Estimated by a model fitted to DFT

TiSi(110)/Ce(111) interface
functional: ML-r2SCAN+rVV10
remark: this method has passed no lab check, and failed one on pairs that react
work of separation: 2.54 J/m²

cubic LiI(100) on top of hexagonal LaSeF(0001)
functional: ML-r2SCAN+rVV10
work of separation: 0.62 J/m²

cubic PaN(100) on top of cubic TiN(100)
functional: ML-r2SCAN+rVV10
work of separation: 1.97 J/m²

R-3m Sb(0001) on Pm-3m SrTl(111)
functional: ML-r2SCAN+rVV10
work of separation: 0.81 J/m²

R-3m KErTe2(0001) on R-3m TlErS2(0001)
functional: ML-r2SCAN+rVV10
work of separation: 0.47 J/m²

rhombohedral YI3(0001) on top of trigonal BaMg2P2(0001)
functional: ML-r2SCAN+rVV10
work of separation: 0.27 J/m²

P63/mmc La(0001) on Pm-3m PrB6(111)
functional: ML-r2SCAN+rVV10
work of separation: 2.19 J/m²

cubic Co2MnGe(110) on top of monoclinic TiO(201)
functional: ML-r2SCAN+rVV10
work of separation: 2.86 J/m²

Cmcm HfGe2(001) on Pnma NaMgF3(101)
functional: ML-r2SCAN+rVV10
remark: this method failed a lab check: work of separation
work of separation: 0.89 J/m²

Sr-ended SrSnO3(010)/Hf(0001) interface
functional: ML-r2SCAN+rVV10
remark: this method failed a lab check: a work of adhesion's change between two substrates
work of separation: 1.65 J/m²

hexagonal Be(10-10) on top of orthorhombic MgB4(100)
functional: ML-r2SCAN+rVV10
remark: this method failed a lab check: work of separation
work of separation: 2.46 J/m²

Pm-3m LaZn(100) on R-3m RbHoS2(11-20)
functional: ML-r2SCAN+rVV10
remark: this method failed a lab check: work of separation
work of separation: 1.24 J/m²

hexagonal Nb5N6(0001) on top of hexagonal LaCu2(10-11)
functional: ML-r2SCAN+rVV10
work of separation: 1.83 J/m²

P4/mmm NbIr(101) on Fm-3m CdF2(110)
functional: ML-r2SCAN+rVV10
remark: this method failed a lab check: work of separation
work of separation: 1.92 J/m²

tetragonal Nb5Ge3(110) on top of hexagonal Cr2AlC(0001)
functional: ML-r2SCAN+rVV10
work of separation: 4.95 J/m²

R-3m PdCoO2(0001) on P42/nmc ZrO2(101)
functional: ML-r2SCAN+rVV10
remark: this method failed a lab check: work of separation
work of separation: 2.32 J/m²